{"compound": "tetragonal N₄Sc₅Ta", "space_group": "No. 119", "method": "ML-DFT-r2SCAN", "Poisson ratio": 0.22}
{"compound": "orthorhombic As₄Li₂MgTb", "space_group": "No. 31", "method": "ML-DFT-r2SCAN", "Poisson ratio": 0.28}